We used a machine-learned model to estimate what the named method would give for every value below; these are not calculations or measurements. Some random noise has been added.

In the surrogate HSE06 description of the nearest-neighbour pair of Fe at an interstitial site and Ca on a host lattice site in germanium, the binding energy (neutral pair relative to its separate neutral parts, positive if bound) is 1.8 eV.
The solute segregation energy (energy with the dopant at its preferred interface site less that with it in the semiconductor) obtained with surrogate r2SCAN for the Pt_i defect at the Si(111) face beneath a layer of TaNi2 (remark: an idealized interface) is -2.1 eV.
System: N substituting for Si at the Nb (bcc)/SiGe(001) interface (remark: an idealized interface); functional: surrogate r2SCAN; segregation energy (negative when the best interface site is more stable than a site inside the semiconductor): -2.84 eV.
The interface segregation energy for one vanadium atom in an interstitial position in the interfacial region of VSi2/Ge(110) (remark: an idealized interface), according to surrogate r2SCAN, is -3.3 eV.
Evaluating the neutral-state binding energy for interstitial C immediately neighbouring substitutional H on the Ge site in SiGe, ordered as zinc blende (the real alloy is random) with surrogate HSE06 gives 3.54 eV.
For the segregation energy (negative when the best interface site is more stable than a site inside the semiconductor) for Nb at an interstitial site at the Ge(001) face beneath a layer of Y2Au (remark: an idealized interface), the surrogate r2SCAN value is about -1.8 eV.
As for an extra Ti atom between lattice sites directly beside the Mn interstitial in monoclinic HfO2, the association energy (energy released on pairing, with all species neutral) with surrogate HSE06 comes out at 0.9 eV.
For the separation energy per unit area (after relaxation, impurity kept on the side that minimizes the energy) of Cu(111) deposited over Zr at a dose of 3.3e14 cm^-2 on Ti-ended Ti5Si3(10-11) (Mn5Si3 structure) (remark: not checked against measurements), surrogate r2SCAN yields 3.0 J/m2.
In the surrogate r2SCAN description of the GdSi2/Si(001) heterointerface hosting interstitial F (remark: an idealized interface), the dopant segregation energy (best interface site relative to the semiconductor interior, negative if the interface is preferred) is about -3.82 eV.
Using surrogate HSE06, we find that the association energy (energy released on pairing, with all species neutral) for the nearest-neighbour pair of substitutional Sb on the S site and O occupying one S site in monolayer WS2 is 0.57 eV.
